Within an ML model of a dielectric-dependent hybrid with spin–orbit coupling, β-Al0.25Ga1.75O3/β-Al0.25In0.5Ga1.25O3 on β-Ga2O3(001) (remark: this method failed a lab check) is found to have a CBM of β-Al$_{0.25}$In$_{0.5}$Ga$_{1.25}$O$_3$ relative to β-Al$_{0.25}$Ga$_{1.75}$O$_3$ of -0.39 eV. Within ML-r2SCAN on a learned potential's paths, Ca vacancy migration in Ca$_{24}$In$_8$AgPt$_3$ (space group P4$_2$/mnm) (path: the easiest) is found to have an E$_m$ of 0.51 eV.